# ML estimates for materials that may not exist (not calculations)

We ran ML-r2SCAN on BaCr₂F₁₂Mn₂ (space group R3m) and found that its estimated band gap is 2.1 eV.
When the (121) surface of LuGdO3 (space group Pnma) is calculated with ML-r2SCAN, the surface energy is 1.3 J/m².
When Al₃Au₂RhY₆ (space group Fm-3m) is calculated with ML-r2SCAN, the mean linear thermal expansion at 300 K is 12 ppm/K.
When Fm-3m Pd(100) on P-3m1 Ge2Sb2Te5(0001) is calculated with ML-r2SCAN+rVV10 with HSE06 band edges (remark: this method failed a lab check), the electron barrier is 0.2 eV.
We ran ML-r2SCAN on Nb₅PbS₈ (space group P-3m1) and found that its shear modulus is 45 GPa.
We ran ML-HSE06 on thallium bismuth selenide (TlBiSe₂) (space group P2₁/c) and found that its estimated band gap is 1.1 eV.
When Bi₃Pb₄Sb₃Y₄ (space group R-3m) is calculated with ML-r2SCAN, the shear modulus is 25 GPa.
We ran ML-r2SCAN on the (001) surface of In2Ga2CoSi2Au (space group Amm2) and found that its adsorption energy of H2O by r2SCAN is -0.4 eV.